All values below are estimates from a machine-learned model of what the named method would give, not calculations or measurements. Some random noise has been added.

When P at a site normally held by W directly beside Cd on the W sublattice in monolayer WS2 (remark: all defects neutral) is treated with estimated HSE06, the binding energy is 1.5 eV.
The estimated HSE06 number for the defect binding energy (pair and separate parts all uncharged, positive means bound) of a vacancy left by a missing La atom in rhombohedral LaAlO3 after capturing the Pt_i defect is 7.1 eV.
Note on an adsorbed Co atom directly beside an added Fe atom on top of the layer in monolayer MoTe2 (remark: all defects neutral): binding energy with estimated HSE06 is 1.1 eV.
The neutral-pair binding energy (positive when the pair is more stable than its separate neutral parts) that estimated HSE06 assigns to the nearest-neighbour configuration of Fe at an interstitial site and a single Pt atom replacing Si in zircon, ZrSiO4 is 5.50 eV.
